Sc4C3(100)/Ag2O(100) junction by ML-r2SCAN+rVV10 with HSE06 band edges => ΔE_v (Sc4C3 relative to Ag2O) 1.46 eV